Properties predicted by machine learning for known or invented materials (not first-principles results).

a-SiO2-Ta2O5 (molar ratio 81.7:18.3)
functional: ML-r2SCAN
remark: a learned potential made the glass
energy of formation per atom: -2.9 eV per atom

amorphous Al48Si30La22 oxynitride with 36% N
functional: ML-r2SCAN
remark: a learned potential made the glass
energy of formation per atom: -2.5 eV per atom

a-S65Sb20As15
functional: ML-r2SCAN+D3
remark: a learned potential made the glass
energy of formation per atom: -0.1 eV per atom

amorphous TiO2-doped GeO2 (12 mol% TiO2)
functional: ML-r2SCAN
remark: a learned potential made the glass
energy of formation per atom: -2.2 eV per atom

a-Sc0.63Si0.37O1.12N0.37
functional: ML-r2SCAN
remark: a learned potential made the glass
energy of formation per atom: -2.9 eV per atom

amorphous Ge63Ag21Sr16 oxide
functional: ML-r2SCAN
remark: a learned potential made the glass
energy of formation per atom: -2.1 eV per atom

a-Si0.78Al0.22O1.7N0.13
functional: ML-r2SCAN
remark: a learned potential made the glass
energy of formation per atom: -2.8 eV per atom

a-Si0.85Ta0.11Al0.04O1.13N0.61
functional: ML-r2SCAN
remark: a learned potential made the glass
energy of formation per atom: -2.2 eV per atom

a-Si0.83Y0.12La0.05O1.1N0.54
functional: ML-r2SCAN
remark: a learned potential made the glass
energy of formation per atom: -2.4 eV per atom

amorphous Si87Sr9Ti4 oxynitride with 37% N
functional: ML-r2SCAN
remark: a learned potential made the glass
energy of formation per atom: -2.2 eV per atom

a-Ga62S16Si14Sb8
functional: ML-r2SCAN+D3
remark: a learned potential made the glass
energy of formation per atom: -0.3 eV per atom

amorphous Si57Mg23Sc20 oxide
functional: ML-r2SCAN
remark: a learned potential made the glass
energy of formation per atom: -3.1 eV per atom

amorphous Y61Si31Ti8 oxide
functional: ML-r2SCAN
remark: a learned potential made the glass
energy of formation per atom: -3.5 eV per atom

a-Si0.58Y0.22Al0.2O1.35N0.3
functional: ML-r2SCAN
remark: a learned potential made the glass
energy of formation per atom: -2.8 eV per atom

a-Si0.8Ta0.14Sr0.06O1.62N0.26
functional: ML-r2SCAN
remark: a learned potential made the glass
energy of formation per atom: -2.6 eV per atom

amorphous Al2O3/MgO-doped SiO2 (4.7 mol% Al2O3 and 3.1 mol% MgO)
functional: ML-r2SCAN
remark: a learned potential made the glass
energy of formation per atom: -2.9 eV per atom